Estimates, from a fitted model

For each compound: ML-estimated thermal conductivity [W/(m K)]; ML-estimated highest phonon frequency [cm⁻¹]; ML-estimated Debye temperature θ_D [kelvin]; ML-estimated ΔH_f [eV/at.]
InSSe3 is 0.92, 368, 173, -0.34
YNi4.8Pd0.2 is 36.3, 309, 401, -0.34
LiAl0.52In0.48Te2 is 2.66, 376, 190, -0.76
Pd3Ge2Te6 is 8.4, 225, 176, -0.30
SnP7Au3 is 3.07, 442, 302, -0.13
ScTi9As13 is 4.76, 330, 387, -0.90
Al2GeO5 is 8.5, 985, 723, -2.93
Cs3Mo2IO7 is 1.05, 956, 166, -2.12
Ca4ErLa3O10 (space group #8) is 1.41, 625, 425, -3.55
La2Eu4Si2GeO13 is 2.70, 837, 390, -3.35
Mg2Ge0.85Si0.15 is 4.01, 274, 492, -0.34
Co2O is 18.6, 467, 363, -0.69
La3GaO6 is 2.80, 650, 381, -3.42
Li3GeSi7 is 6.8, 474, 505, -0.12
In2TiO5 (space group #62) is 3.91, 791, 482, -2.41
Cr0.98Zr0.02B2 is 38.5, 948, 935, -0.43
Al3O3(SbO4) is 8.3, 925, 734, -2.87
MgGeP2 is 21.5, 404, 400, -0.41
CaAl2Te4 is 1.14, 354, 196, -0.95
Zn(BeAs)2 is 7.2, 502, 393, -0.28
InScAu is 18.4, 214, 247, -0.73
Ho0.95Y0.05Fe4Al8 is 15.4, 408, 508, -0.39
RbAsI6 is 0.52, 209, 96.0, -0.46
SrMgS3 is 1.31, 428, 324, -1.65
Rb4AgIO6 (space group #61) is 0.71, 634, 218, -1.18
RbNdCdSe2S is 1.00, 262, 191, -1.58
La3CdSiSb5 is 1.94, 279, 225, -0.87
antifluorite Mg2C is 20.4, 404, 802, -0.06
ZnIn2O4 is 12.4, 620, 431, -1.89
LiPtSb is 21.0, 310, 217, -0.65
Ag3NbS3.95O0.05 is 0.92, 452, 178, -0.52
SnGa (space group #61) is 15.0, 192, 235, -0.03